crystal & symmetry & method & remark & result \\
\hline
Ba26ScO26N (1 0 0) & I4mm & ML-DFT (r2SCAN) & - & surface energy per unit area 0.38 J/m^2 \\
NaTa0.5Nb0.5O3/Y0.5Bi0.5Al0.25Sc0.75O3 on SrTiO3(001) & - & an ML model of a dielectric-dependent hybrid+SOC & this method failed a lab check & VBO (NaTa0.5Nb0.5O3 relative to Y0.5Bi0.5Al0.25Sc0.75O3) -1.15 eV \\
SrTiO3/PbSnO3 on BaSn0.5Ti0.5O3(001) & - & an ML model of a dielectric-dependent hybrid+SOC & this method failed a lab check & VBO (SrTiO3 relative to PbSnO3) -0.17 eV \\
orthorhombic Pd2B(110) deposited on orthorhombic BaZnF4(010) & - & ML-r²SCAN+rVV10 with HSE06 band edges & this method failed a lab check & Schottky barrier Φ_n 1.91 eV \\